Properties predicted by machine learning for materials that may not exist (not calculations).

K2PaTaO6 (P42/mmc) was studied in ML-r2SCAN meta-GGA, where its bulk modulus equals 156 GPa.
Within ML-r2SCAN+rVV10, amorphous Si50B37Ta13 oxide (remark: a learned potential made the glass) is found to have an energy of formation of -2.82 eV/atom.
Interstitial H in Bi2Se2S (R3m) was studied in ML-r2SCAN+rVV10 with HSE06 band edges (remark: further charges may be stable), where its (1+/0) donor level above the valence band equals 1.08 eV.
Within ML-r2SCAN meta-GGA, Sr2La4Al3B9 (Cm) is found to have a bulk modulus of 69 GPa.
the RhPd3 (221) surface (Pm-3m) was studied in ML-r2SCAN meta-GGA, where its E_surf equals 1.80 J/m2.
La3Rh2Al9 (Immm) was studied in ML-r2SCAN meta-GGA, where its formation energy equals -0.65 eV/atom.
Migration of the Mg vacancy in LaMg2NbN4 (Pnma) (ion charge: 2, path: the easiest) was studied in ML-HSE06 on a learned potential's paths, where its migration barrier equals 1.54 eV.
Within ML-r2SCAN meta-GGA, crystalline IrRu on amorphous HfO2 (remark: a learned potential made the glass; this method failed a lab check) is found to have an effective work function of 4.79 eV.
Within ML-r2SCAN+U, Na2CuFeF7 (Cc) (T/K = 300) is found to have a monoisotopic lattice thermal conductivity of 1.27 W/(m·K).
Within ML-GGA-PBEsol, the V4C2AsP (20-21) surface (P-6m2) is found to have an E_surf of 2.05 J/m2.
amorphous Ni46Sn40In10Zn4 oxide was studied in ML-r2SCAN+rVV10 (remark: a learned potential made the glass), where its density (d) equals 6.37 g/cc.
Within ML-HSE06 + spin-orbit coupling, the tin/Si0.78125Ge0.09375Sn0.125 heterojunction (substrate: Si0.5Ge0.5(001)) (remark: this method failed a lab check) is found to have a conduction-band edge of Si0.78125Ge0.09375Sn0.125 above that of Sn of -0.24 eV.
Y2GeCl2 (R-3m) was studied in ML-r2SCAN+rVV10, where its formation energy equals -1.94 eV/atom.
Within ML-r2SCAN meta-GGA, Mg2GaCr3Se8 (R-3m) (remark: without LO-TO splitting) is found to have an ω_max(Γ) of 307 1/cm.
Within ML-HSE06 hybrid DFT, Sr3TeS2 (Cc) is found to have an estimated energy band gap of 3.08 eV.
CaScAg2 (P4/mmm) was studied in ML-r2SCAN meta-GGA, where its plasma energy equals 5.02 eV.
SrCaSn2O6 (Pmn21) was studied in ML-r2SCAN meta-GGA, where its hole effective mass equals 3.4 m_e.
Within ML-r2SCAN meta-GGA, Cs2IF5 (P21/m) is found to have a formation energy of -2.28 eV/atom.
Within ML-r2SCAN+rVV10 with HSE06 band edges, a cubic AuZn (100)/β-ThCl4 (001) Schottky contact (remark: this method failed a lab check) is found to have a Schottky barrier height for electrons of 0.96 eV.
Within ML-r2SCAN meta-GGA, the Zn_Pd + Pd_Zn antisite pair in MnPdZn (Pnma) (charge: 0) is found to have a total energy change on exchanging the positions of two nearby atoms of 0.57 eV.
MgRh2O4 (Fd-3m) (T/K = 300) was studied in ML-r2SCAN meta-GGA, where its monoisotopic lattice thermal conductivity equals 59 W/(m·K).
Within ML-r2SCAN+rVV10, the HfNb2P (001) surface (I-4) is found to have an E_surf of 2.60 J/m2.
Bi4Sb2Te3Pd24 (C2/m) was studied in ML-r2SCAN meta-GGA, where its plasma energy equals 3.23 eV.
amorphous Fe52Co29B19 was studied in ML-r2SCAN meta-GGA (remark: a learned potential made the glass), where its density (d) equals 7.71 g/cc.